Estimates for ideal, clean interfaces

P4/nmm BaHBr (001) on top of P-4m2 HgCdTe2 (001) [zincblende (100)] / ML-predicted r²SCAN+rVV10 / work of separation: 0.42 J/m2
P2_1/m Nb2Se3 (10-1) on top of I4_1md NbP (001) / ML-predicted r²SCAN+rVV10 / work of separation: 2.58 J/m2
P-3m1 Er2O2Se (0001) on top of Fd-3m Si (111) / ML-predicted r²SCAN+rVV10 / work of separation: 1.96 J/m2
P6_3/mcm Hf5Ge3 (10-11) on top of P6_3/mmc Co (10-10) / ML-predicted r²SCAN+rVV10 / work of separation: 4 J/m2
Pnma MoO3 (100) on top of R-3m NaLuS2 (10-14) / ML-predicted r²SCAN+rVV10 / work of separation: 0.69 J/m2
I-42d MgSiAs2 (101) on top of I4_1/a SrMoO4 (001) / ML-predicted r²SCAN+rVV10 / work of separation: 0.64 J/m2
K (110)/NbSi2 (11−21) / ML-predicted r²SCAN+rVV10 (remark: this method has passed no lab check, and failed one on pairs that react) / work of separation: 1.01 J/m2
Pm-3m TmIn3 (100) on top of P6_3/mmc NiSb (10-11) / ML-predicted r²SCAN+rVV10 / work of separation: 2.39 J/m2
P6_3/mmc Ti (0001) on top of Cmc2_1 K2Se3 (100) / ML-predicted r²SCAN+rVV10 (remark: this method failed a lab check: work of separation) / work of separation: 3.19 J/m2
Pm-3m KMgH3 (110) on top of P2_13 ZrOS (110) / ML-predicted r²SCAN+rVV10 / work of separation: 1.27 J/m2
P6_3/mmc Ta4AlC3 (0001) on top of Fd-3m HfW2 (110) / ML-predicted r²SCAN+rVV10 / work of separation: 4.87 J/m2
P6_3/mmc Ti (0001) on top of Pnma BaI2 (001) / ML-predicted r²SCAN+rVV10 (remark: this method failed a lab check: work of separation) / work of separation: 0.98 J/m2
P4/mbm Nb3Si2 (100) on top of Pm-3m MgPd (110) / ML-predicted r²SCAN+rVV10 / work of separation: 2.66 J/m2
Pm-3m YPt3 (111) on top of Fdd2 PtF4 (110) / ML-predicted r²SCAN+rVV10 (remark: this method failed a lab check: work of separation) / work of separation: 2.92 J/m2
Pm-3m YbPd (110) on top of Fd-3m NdPt2 (111) / ML-predicted r²SCAN+rVV10 / work of separation: 2.68 J/m2
P6/mmm ScB2(0001) on R-3m RbDyO2(10-14) / ML-predicted r²SCAN+rVV10 (remark: this method failed a lab check: work of separation) / work of separation: 1.7 J/m2
C2/m Nb2Se (001) on top of I4/mcm TiSb2 (101) / ML-predicted r²SCAN+rVV10 / work of separation: 1.17 J/m2
Fm-3m Au (111) on top of Cmcm ScGe2 (001) / ML-predicted r²SCAN+rVV10 / work of separation: 2.19 J/m2
Zn(0001) on WB(110) (α-MoB structure) / ML-predicted r²SCAN+rVV10 (remark: this method has passed no lab check, and failed one on pairs that react) / work of separation: 2.14 J/m2
Pm-3m TaIr3 (111) on top of P3_221 SiO2 (10-10) / ML-predicted r²SCAN+rVV10 (remark: this method failed a lab check: work of separation) / work of separation: 3.06 J/m2
P2_13 RhSi (111) on top of Imm2 Cu2SnTe3 (101) / ML-predicted r²SCAN+rVV10 / work of separation: 1.91 J/m2
P2_1/m Pt6Si5 (001) on top of Fd-3m Ge (111) / ML-predicted r²SCAN+rVV10 (remark: this method failed a lab check: work of separation) / work of separation: 2.38 J/m2
Immm Ti3B4 (001) on top of P-3m1 TiS2 (0001) / ML-predicted r²SCAN+rVV10 (remark: this method failed a lab check: work of separation) / work of separation: 2.5 J/m2
Im-3m Mo (110) on top of P4/mmm TaRu (101) / ML-predicted r²SCAN+rVV10 / work of separation: 5.67 J/m2